Machine-learning estimates, not calculations

surrogate r2SCAN+rVV10 run on NiSi2(111) [Fm-3m]/In(001) [I4/mmm] finished: work of separation W_sep = 1.42 J m-2
surrogate r2SCAN+rVV10 run on Te2SO7(110) [Pmn2_1]/Rb2S(111) [Fm-3m] finished: work of separation W_sep = 0.45 J m-2
surrogate r2SCAN+rVV10 run on RbTmO2(10-14) [R-3m]/SiO2(100) [I-42d] finished: work of separation W_sep = 1.76 J m-2
surrogate r2SCAN+rVV10 run on PrH2(110) [Fm-3m]/LaSF(001) [P4/nmm] (remark: this method failed a lab check: work of separation) finished: work of separation W_sep = 0.93 J m-2